In5BiSe (P3m1) by ML-r2SCAN+rVV10 -> ε2^inter(1.25 eV) 43.5
Nb7Rh6B8 (P6/m) by ML-r2SCAN -> total solar absorptance of an opaque surface 39.5 %
SrSbAsO6 (P312) by ML-r2SCAN with spin–orbit coupling -> valence-band spin-splitting energy 5.24 meV
Rb3La4TlBr12Cl4 (P-1) by ML-r2SCAN with spin–orbit coupling -> valence-band spin-splitting energy 0.00 meV
RaMg(SO4)2 (R-3) by ML-r2SCAN -> vib. free energy (298 K) 62 meV atom⁻¹
Na3Sb (Fm-3m) by ML-r2SCAN+rVV10 -> vib. free energy (1000 K) -482 meV atom⁻¹
AgAsS (Pnma), silver vacancy, at the defect's most favorable μ limit by ML-r2SCAN with HSE06 band edges (remark: further charges may be stable) -> E_form at the VBM (q = 0) 0.58 eV
Bi2NiS4 (R-3m) by ML-r2SCAN+rVV10 -> elastic stiffness constant C11 113 GPa
HfNi12Al3 (P4/mmm) by ML-r2SCAN -> ε2^inter(5 eV) 7.94
Sb4FeS7 (C2/m) by ML-r2SCAN -> predicted volume deformation potential of the minimum direct band gap 0.40 eV
Al4Ga8Ni3 (Im-3m) by ML-r2SCAN -> vt 2.59 km s⁻¹
Y6IrCl10 (P4mm) by ML-r2SCAN+rVV10 -> degree of spin polarisation at the Fermi energy -66 %
Sr4Ca8Ta3Rh3O24 (R32) by ML-r2SCAN with spin–orbit coupling -> bandgap (r2SCAN, SOC included) 1.98 eV
AgIn2AsS2 (I-4m2), germanium substituting for arsenic by ML-r2SCAN+rVV10 with HSE06 band edges (remark: further charges may be stable) -> transition level ε(0/-) measured down from the CBM 0.42 eV
Mg3TeSe2 (Cc), gallium substituting for magnesium, at the defect's most favorable μ limit by ML-r2SCAN+rVV10 with HSE06 band edges (remark: further charges may be stable) -> E_form at the VBM (q = +1) -1.41 eV
K2LiVO4 (Cmc21) by ML-r2SCAN -> maximum longitudinal piezoelectric coefficient d33* 5.8 pC/N